Estimated by a model fitted to DFT

We ran estimated HSE06 on a H–B defect pair (H<sub>i</sub>–B<sub>W</sub>) in 2H-tungsten(IV) selenide (remark: shallow levels aren't counted) and found that its (-/2-) thermodynamic transition level above the valence band edge is 0.57 eV. When C migration by the vacancy mechanism in Y3Al5O12 (Ia-3d) (garnet, on O's site, paired with a vacancy of O, charge +2) is calculated with ML-estimated r2SCAN, the migration barrier is 1.7 eV. We ran estimated HSE06 on a N–P defect pair (N<sub>i</sub>–P<sub>Ti</sub>) in tetragonal strontium titanium oxide (I4/mcm) and found that its binding energy of the complex for P<sub>Ti</sub><sup>+</sup> + N<sub>i</sub><sup>0</sup> ⇌ (P<sub>Ti</sub>-N<sub>i</sub>)<sup>+</sup> (positive = bound) is 0.38 eV. We ran estimated HSE06 on a Sc–N defect pair (Sc<sub>In</sub>–N<sub>O</sub>) in c-indium sesquioxide and found that its binding energy of the complex for N<sub>O</sub><sup>3+</sup> + Sc<sub>In</sub><sup>0</sup> ⇌ (N<sub>O</sub>-Sc<sub>In</sub>)<sup>3+</sup> (positive = bound) is 0.43 eV. We ran ML-predicted HSE06 on Ga on Zn's site next to Sb on Zn's site in InGaZnO4 (P2/m) (an ordered alloy) (remark: shallow levels aren't counted) and found that its (4+/2+) thermodynamic transition level above the valence band edge is 1.71 eV. We ran surrogate HSE06 on an O–Nb defect pair (O<sub>i</sub>–Nb<sub>Si</sub>) in beta-trisilicon tetranitride (P6<sub>3</sub>/m) and found that its binding energy of the complex for Nb<sub>Si</sub><sup>0</sup> + O<sub>i</sub><sup>2-</sup> ⇌ (Nb<sub>Si</sub>-O<sub>i</sub>)<sup>2-</sup> (positive = bound) is 1.08 eV. When W interstitial migration in GaP (gallium monophosphide) (q=+1) is calculated with ML-r2SCAN, the migration barrier is 1.2 eV. We ran surrogate HSE06 on Br migration by the interstitial mechanism in ZnTe (F-43m) (zinc-blende, charge -1) and found that its migration barrier is 1.08 eV. When Cu on Zr's site next to Nb on Zr's site in monoclinic ZrO2 (P21/c) is calculated with ML-HSE06, the binding energy of the complex for Cu<sub>Zr</sub><sup>-</sup> + Nb<sub>Zr</sub><sup>+</sup> ⇌ (Cu<sub>Zr</sub>-Nb<sub>Zr</sub>)<sup>0</sup> (positive = bound) is 0.45 eV. We ran estimated HSE06 on a N–H defect pair (N<sub>i</sub>–H<sub>i</sub>) in hexagonal lanthanum(III) oxide (P-3m1) and found that its binding energy of the complex for neutral pair from neutral constituents (positive = bound) is 3.19 eV. We ran surrogate HSE06 on a Cr–In defect pair (Cr<sub>i</sub>–In<sub>Hf</sub>) in HfZrO<sub>4</sub> (hafnium zirconate) (Pc) (ordered alloy structure) and found that its binding energy of the complex for E<sub>F</sub> at the CBM (positive = bound) is 0.09 eV. We ran ML-estimated HSE06 on As on N's site next to interstitial Co in wurtzite GaN (P63mc) and found that its binding energy of the complex for As<sub>N</sub><sup>+</sup> + Co<sub>i</sub><sup>2+</sup> ⇌ (As<sub>N</sub>-Co<sub>i</sub>)<sup>3+</sup> (positive = bound) is 0.32 eV. When a Mg–Ag defect pair (Mg<sub>C</sub>–Ag<sub>C</sub>) in 4H-carborundum is calculated with ML-predicted HSE06 (remark: shallow levels aren't counted), the (-/2-) thermodynamic transition level above the valence band edge is 2.05 eV. When Na migration by the interstitial mechanism in YOF (R-3m) (rhombohedral, charge +1) is calculated with estimated r2SCAN, the migration barrier is 1.97 eV. We ran surrogate HSE06 on a Se–Li defect pair (Se<sub>O</sub>–Li<sub>Si</sub>) in alpha-quartz silicon(IV) oxide (P3<sub>2</sub>21) and found that its binding energy of the complex for neutral pair from neutral constituents (positive = bound) is 5.22 eV. We ran ML-predicted HSE06 on a Mg–Ga defect pair (Mg<sub>Ge</sub>–Ga<sub>Si</sub>) in zinc-blende SiGe (ordered alloy structure) and found that its binding energy of the complex for Ga<sub>Si</sub><sup>-</sup> + Mg<sub>Ge</sub><sup>0</sup> ⇌ (Ga<sub>Si</sub>-Mg<sub>Ge</sub>)<sup>-</sup> (positive = bound) is 0.49 eV.